- Ba2InAsTe2 (space group Pnma, No. 62): ML-r2SCAN and r2SCAN+rVV10 electronic part of the relative permittivity (εel) 7.9
- Li2Mg3SnP4 (space group C2/m): ML-DFT-r2SCAN optical dielectric constant calculated with r2SCAN 7.5
- Na4NpSe5 (space group I4/m, No. 87): ML-DFT-r2SCAN electronic part of the relative permittivity (εel) 7.6
- ZnAl2S4 (space group P-42m): ML-DFT-HSE06 electronic part of the relative permittivity (εel) 4.7
- Sr9Y2S12 (space group P-3m1, No. 164): ML-DFT-r2SCAN optical dielectric constant calculated with r2SCAN 4.5
- Fe14O15 (space group P-1): ML-DFT-HSE06 electronic part of the relative permittivity (εel) 5.6
- KNa3La4O8 (space group P-4, No. 81): ML-DFT-HSE06 electronic part of the relative permittivity (εel) 3.4
- Zn2Sn3O8 (space group C2/m, No. 12): ML-DFT-r2SCAN optical dielectric constant calculated with r2SCAN 3.9
- K3Zn2PdF9 (space group P-3m1, No. 164): ML-DFT-HSE06 electronic part of the relative permittivity (εel) 2.4
- ZnCuF4 (space group I4/mcm): ML-DFT-HSE06 electronic part of the relative permittivity (εel) 2.5
- ZnFeVO4 (space group Imma, No. 74): ML-DFT-HSE06 electronic part of the relative permittivity (εel) 4.9
- CaTeO4 (space group P21/c, No. 14): ML-DFT-HSE06 electronic part of the relative permittivity (εel) 3.4